Values estimated by a neural network for materials that may not exist

With ML-HSE06, we obtain for amorphous antimony-tellurium-selenium (17 at.% Sb, 69 at.% Te and 14 at.% Se) (remark: a learned potential made the glass) a predicted bandgap without tail states of 1.14 eV. With ML-HSE06, we obtain for amorphous Ge51Si36S13 (remark: a learned potential made the glass) a predicted bandgap without tail states of 1.76 eV. Calculations on amorphous silicon-arsenic-tellurium-selenium (9 at.% Si, 10 at.% As, 62 at.% Te and 19 at.% Se) with ML-r2SCAN+D3 (remark: a learned potential made the glass) yield a predicted bandgap without tail states of 1.10 eV. Calculations on amorphous Se18Ge15S67 with ML-HSE06 (remark: a learned potential made the glass) yield a predicted bandgap without tail states of 2.99 eV. Calculations on amorphous germanium-silicon-tellurium (23 at.% Ge, 37 at.% Si and 40 at.% Te) with ML-HSE06 (remark: a learned potential made the glass) yield a predicted bandgap without tail states of 1.49 eV. With ML-r2SCAN+D3, we obtain for amorphous Ge43Si13S11Se33 (remark: a learned potential made the glass) a predicted bandgap without tail states of 1.43 eV. Calculations on amorphous aluminum-germanium-antimony-selenium-sulfur (14 at.% Al, 16 at.% Ge, 35 at.% Sb, 4 at.% Se and 31 at.% S) with ML-r2SCAN+D3 (remark: a learned potential made the glass) yield a predicted bandgap without tail states of 1.41 eV. With ML-r²SCAN, we obtain for amorphous Si91Y9 oxynitride with 19% N (remark: a learned potential made the glass) a predicted band gap E_g including band-tail states of 3.79 eV.